Estimates for ideal, clean interfaces

tetragonal RbAgO(110)/rhombohedral NaTmS2(10-14) interface
functional: surrogate r²SCAN+rVV10
work of separation: 0.57 J/m²

hcp Lu(10-10)/hexagonal Pd2Si(11-21) interface
functional: surrogate r²SCAN+rVV10
work of separation: 3.6 J/m²

TaN(11-20) (P-6m2)/tetragonal BaNb7O9(001) interface
functional: surrogate r²SCAN+rVV10
work of separation: 1.93 J/m²

I4/mmm Gd2BiO2(101) on Fd-3m LiGa(111)
functional: surrogate r²SCAN+rVV10
work of separation: 1.14 J/m²

Ti(0001) deposited on Ta2O5(110)
functional: surrogate r²SCAN+rVV10
remark: this method failed a lab check: a work of adhesion's change between two substrates
work of separation: 3.05 J/m²

P6/mmm SrAg5(10-10) on I41/amd TiO2(101)
functional: surrogate r²SCAN+rVV10
remark: this method failed a lab check: work of separation
work of separation: 1.35 J/m²

orthorhombic YGe3(010)/orthorhombic Nb3B4(001) interface
functional: surrogate r²SCAN+rVV10
work of separation: 3.78 J/m²

fcc Co(110)/NaTl-type LiGa(110) interface
functional: surrogate r²SCAN+rVV10
work of separation: 3.16 J/m²

MAX-phase Zr2InN(10-10)/tetragonal TaAs(001) interface
functional: surrogate r²SCAN+rVV10
work of separation: 2.14 J/m²

tetragonal Mo5Si3(101)/rhombohedral Ga2O3(01-12) interface
functional: surrogate r²SCAN+rVV10
remark: this method failed a lab check: work of separation
work of separation: 2.43 J/m²

rhombohedral RbIO3(11-20)/tetragonal SnO2(110) interface
functional: surrogate r²SCAN+rVV10
work of separation: 0.91 J/m²

fcc Pd(111)/B1 NaI(100) interface
functional: surrogate r²SCAN+rVV10
remark: this method failed a lab check: work of separation
work of separation: 0.83 J/m²

Ni(001) deposited on Al-terminated Nb2AlC(0001)
functional: surrogate r²SCAN+rVV10
remark: this method has passed no lab check, and failed one on pairs that react
work of separation: 4.67 J/m²

P63/mmc Dy(0001) on Ibam Ti6Ge5(010)
functional: surrogate r²SCAN+rVV10
work of separation: 2.86 J/m²

P42/mnm Ti2N(110) on I41/amd GdVO4(100)
functional: surrogate r²SCAN+rVV10
remark: this method failed a lab check: work of separation
work of separation: 3.04 J/m²

CuZn(110) deposited on C54-type TiSi2(001)
functional: surrogate r²SCAN+rVV10
remark: this method has passed no lab check, and failed one on pairs that react
work of separation: 2.76 J/m²

Fm-3m YN(100) on F-43m LiZnN(100)
functional: surrogate r²SCAN+rVV10
work of separation: 2.1 J/m²

orthorhombic MoP2(010)/B2 YAg(100) interface
functional: surrogate r²SCAN+rVV10
work of separation: 3.32 J/m²

MAX-phase Ti2AlN(0001)/cubic GaSb(111)A interface
functional: surrogate r²SCAN+rVV10
remark: this method failed a lab check: work of separation
work of separation: 3.07 J/m²

tetragonal FeNi(100)/cubic CoSi2(110) interface
functional: surrogate r²SCAN+rVV10
work of separation: 3.77 J/m²

cubic HoTl(110)/orthorhombic Pd2B(010) interface
functional: surrogate r²SCAN+rVV10
work of separation: 2.92 J/m²

monoclinic TaSb2(20-1)/cubic AlSb(110) interface
functional: surrogate r²SCAN+rVV10
remark: this method failed a lab check: work of separation
work of separation: 0.79 J/m²

cubic ScPd3(111)/cubic ZrRh3(100) interface
functional: surrogate r²SCAN+rVV10
work of separation: 3.76 J/m²

tetragonal Ti5Se4(110)/hexagonal ScTe(10-11) interface
functional: surrogate r²SCAN+rVV10
work of separation: 0.93 J/m²

α-W(100)/cubic Ar(111) interface
functional: surrogate r²SCAN+rVV10
remark: this method failed a lab check: work of separation
work of separation: 0.25 J/m²

cubic GaSb(110)/trigonal SrZn2P2(0001) interface
functional: surrogate r²SCAN+rVV10
work of separation: 0.45 J/m²

pyrite-type PdAs2(100)/pyrite-type PtAs2(100) interface
functional: surrogate r²SCAN+rVV10
remark: this method failed a lab check: work of separation
work of separation: 2.06 J/m²

Ni(001) deposited on V-terminated SrVO3(001)
functional: surrogate r²SCAN+rVV10
remark: this method has passed no lab check, and failed one on pairs that react
work of separation: 2.25 J/m²

orthorhombic Ba3P4(100)/orthorhombic FeSe2(001) interface
functional: surrogate r²SCAN+rVV10
work of separation: 1.42 J/m²

rhombohedral NaScO2(10-14)/perovskite GdScO3(100) interface
functional: surrogate r²SCAN+rVV10
work of separation: 1.37 J/m²

P63/mmc PtSb(10-10) on Fm-3m LiBr(100)
functional: surrogate r²SCAN+rVV10
remark: this method failed a lab check: work of separation
work of separation: 0.23 J/m²

cubic LaRu2(100)/cubic Fe(110) interface
functional: surrogate r²SCAN+rVV10
work of separation: 3.58 J/m²